Note: every value here is a machine-learned estimate of the named method's result; none was calculated or measured. Some random noise has been added.

The E_bind for neutral pair from neutral constituents (> 0 is attractive) obtained with surrogate hybrid DFT (HSE06) for a defect pair of a Ta atom occupying a Hf lattice site and a Li interstitial in monoclinic hafnium(IV) oxide (P2₁/c) is 0.7 eV.
The surrogate DFT (r2SCAN) prediction for the film-substrate work of separation (including relaxation, with the impurity remaining on the surface where it is more stable) of Os (0001)/Ga2O3 (100) (β-gallia type) with 14.2 Si atoms per square nanometre between film and substrate (remark: not checked against measurements) is about 0.0 J/m².
We consider the complex formed when a single Ru interstitial joins a vacancy with one Al on neighbouring lattice sites in Si-I, for which the surrogate hybrid DFT (HSE06) trap binding energy (last interstitial only, all species neutral, positive if trapped) is about 3.1 eV.
Estimated binding energy for neutral pair from neutral constituents (isolated defects minus complex) for interstitial Au next to interstitial Li in InGaZnO4 (P2/m, an ordered alloy) (surrogate hybrid DFT (HSE06)): 1.3 eV.
What does surrogate DFT (r2SCAN) give for the interfacial segregation energy of an interstitial Sc atom at the buried interface of amorphous SiO2-covered Si (001) (remark: an idealized interface; a learned potential made the glass)? -2.52 eV.
With the surrogate r²SCAN+rVV10 functional, the work of separation for a film of Au (001) on CrB-structured VB (111) with Cl at an areal density of 5.7 nm^-2 at the interface (remark: this method has passed no lab check, and failed one on pairs that react) works out to 0.58 J/m².
For Zn on a host lattice site at the boundary between Si (110) and a film of EuSi2 (remark: an idealized interface), surrogate DFT (r2SCAN) gives the segregation energy (dopant energy at the best interface site minus that inside the semiconductor) as about -2.3 eV.
Surrogate hybrid DFT (HSE06) | the (Sn_Si + Nb_Si) complex in quartz (silica) (P3_221) | binding energy (positive if they attract) (between neutral defects) | 0.8 eV
If you need the pair binding energy (neutral pair from neutral constituents, positive = bound) for a W vacancy complexed with Y substituting for W in 2H-WS2 (P63/mmc), surrogate hybrid DFT (HSE06) gives 0.22 eV.
For the Cu_i defect at the La5Si3/Ge (001) interface (remark: an idealized interface), the interface segregation energy at the surrogate DFT (r2SCAN) level of theory is -2.2 eV.
Evaluating the interfacial work of separation (both surfaces relaxed, impurity retained by the one that binds it more strongly) for CuPd (110) on monoclinic tungsten trioxide-structured WO3 (010) with a sheet density of 6.3e14 S atoms per cm² between them (remark: not checked against measurements) with surrogate DFT (r2SCAN) gives 0.1 J/m².
The surrogate hybrid DFT (HSE06) value of the binding energy (positive if they attract) (between neutral defects) for the N_Si–N_i pair in zinc-blende SiGe (an ordered alloy) is 1.6 eV.
The value we adopt for the surrogate hybrid DFT (HSE06) binding energy Eb (neutral pair from neutral constituents, positive = bound) of Bi on the O site paired with Ti in an interstitial position in ceria (CeO₂) (Fm-3m) is about 2.3 eV.
If surrogate hybrid DFT (HSE06) is used for H at an interstitial site trapped by the GeV complex in Si-I, the resulting interstitial detachment energy (cost of moving the added interstitial far from the cluster, all species neutral) is about 2.48 eV.
We consider a layer of Al3Sc (111) on a substrate of Ti-terminated aluminium diboride-structured TiB2 (0001) with a sheet density of 4.9e14 F atoms per cm² sandwiched between them (remark: not checked against measurements), for which the surrogate DFT (r2SCAN) relaxed work of adhesion is about 1.5 J/m².
Surrogate hybrid DFT (HSE06) puts the pairing energy (positive means attraction) for neutral defects for a defect pair of an Au dopant on a Si site and a Cu dopant on a Si site in zinc-blende Si0.5Ge0.5 (chemically ordered alloy) at about 0.6 eV.
Surrogate r²SCAN+rVV10 | Ag (111) on C40-structured VSi2 (11-21) with 5.7 Cl atoms per square nanometre trapped beneath the film (remark: this method has passed no lab check, and failed one on pairs that react) | work of separation (relaxed, with the impurity staying on whichever surface gives the lower energy) | 0.6 J/m²
For the E$_b$ (neutral defects, positive = bound) of the (Se$_{\mathrm{O}}$ + C$_{\mathrm{i}}$) complex in monoclinic HfO$_2$, surrogate hybrid DFT (HSE06) yields -0.3 eV.
